Estimates, from a fitted model

# ML-estimated lattice thermal conductivity [W/(m K)]; ML-estimated melting point [kelvin]; ML-estimated volume per atom [Å³]; ML-estimated Debye temperature [K]
Yb$_{0.96}$Sr$_{0.04}$Zn$_2$Sb$_2$ is 2.07 1191 25 200
Ce$_{0.01}$Sm$_{0.99}$Mo$_{0.906}$N$_3$ is 5.9 1692 13.2 400
Na$_5$Sr$_2$Ag$_2$SnSb$_5$ is 0.68 1032 29 200
RuGe$_{0.4}$Sb$_2$Te$_{0.6}$ is 1.83 1214 23 260
TiCdIn2TeS5 is 1.33 1104 25 220
GePTe$_3$ is 1.02 727 29 180
BaCa$_2$P$_2$ is 2.84 1805 30 290
Ho$_{10}$In$_{20}$Os$_9$ is 3.40 1565 21 220
SnHgCu$_{2}$O$_{4}$ is 3.27 1214 14.0 270
CeCuO$_2$ is 8.2 2125 16.8 300
Cu$_{0.02}$Ag$_{0.98}$P$_2$ is 0.96 1012 18.9 290
TaPRu is 14.5 2241 14.0 390
Cu0.1Ag2.9SnP7 is 1.44 992 20 310
CoSi$_{0.9}$Ge$_{0.1}$ [P2$_1$3, cubic] is 7.1 1607 11.2 590
Eu$_{0.864}$Ca$_{0.096}$Fe$_4$Sb$_{11.94}$ is 1.56 1152 23 280
Ba$_2$Cd$_2$P$_3$ is 1.73 1430 27 250
PdIn3 is 1.04 771 22 210
LuNiSb$_{0.8}$Sn$_{0.2}$ [F$\bar{4}$3m, cubic] is 5.2 1771 19.8 320
Cd$_2$SnAs$_4$ is 1.60 887 25 210
Zn0.7Be0.3Te is 11.6 1390 26 250
ZnI$_2$O$_8$ is 3.76 660 14.1 270
Ta$_2$Co$_9$P$_6$Os$_3$ is 4.37 1612 12.0 390
Au9Ni13 is 4.58 1330 13.4 270
P6OsPd is 14.5 1516 16.1 460
VSiSb is 10.4 1600 16.6 470
ScPtIn is 3.91 1820 19.2 240
ScBiAu is 3.19 1324 23 200
bismuth monosulfide is 0.72 959 27 170
PbSb$_4$Te$_7$ is 0.96 830 32 170
LaCu$_{1.25}$As$_{1.8}$Ga$_{0.2}$ is 1.79 1564 20 290
NbNi$_2$Te$_3$ is 3.24 1218 22 190
BaCa$_8$Mg$_3$Sb$_6$As$_2$ is 1.67 1522 30 270